monoclinic Sr$_4$LaAl$_3$Sn$_2$N$_8$ in P2$_1$/m, No. 11 | ML-HSE06 hybrid DFT | estimated band gap 2.01 eV
Y2HfPt3Sn4 in P-4m2 | ML-HSE06 hybrid DFT | estimated band gap 0.00 eV